Surrogate-model predictions

| Crystal | Symmetry | Case | Method | Result |
|---|---|---|---|---|
| Y2O3 | Ia-3 | Y-site Mn with an adjacent Y vacancy carrying total charge -1, bixbyite | ML-HSE06 | diffusion barrier 2.69 eV |
| 3C-SiC | - | Zr(Si) diffusing via V(Si) with charge -2 | ML-r2SCAN | migration barrier 4.07 eV |